Learned estimates of DFT results for possibly hypothetical materials (not first-principles results).

1. AgMg2GaTe4 (I-42m): ML-r2SCAN and r2SCAN+rVV10 low-frequency dielectric constant 8.9
2. CaLaFeMnO$_{6}$ (Pc): ML-HSE electronic part of the relative permittivity (ε$_{el}$) 5.94
3. (111) TaRh$_{3}$ surface (Pm$\bar{3}$m): ML-r²SCAN work function φ 4.96 eV
4. Bi$_{6}$CaS$_{10}$ (R$\bar{3}$m): ML-r2SCAN+rVV10 conduction-band effective mass 0.30 m_0